Estimates from a network trained on simulations.

Task: estimate the ML-r2SCAN result for LaSi14V [Amm2].
Answer: formation energy -0.05 eV atom⁻¹